Estimates from a network trained on simulations (not first-principles results)

| Compound | Space group | Functional | Remark | Result |
|---|---|---|---|---|
| CoLi8O6 | P6_3cm | ML-r²SCAN+U | - | mh* 8.4 m_0 |
| junction between Zn0.25Mg0.75S and In0.125Al0.3125Ga0.5625As0.8125P0.1875, strained to GaAs (001) | - | ML-HSE06 with spin–orbit coupling | this method failed a lab check | conduction band offset Ec(In0.125Al0.3125Ga0.5625As0.8125P0.1875) − Ec(Zn0.25Mg0.75S) -0.10 eV |
| CrTaB3(151) surface | Cmcm | ML-r2SCAN meta-GGA | - | work function φ 4.48 eV |
| TiRhGdO5 | Pbam | ML-r²SCAN+U | - | mh* 3.6 m_0 |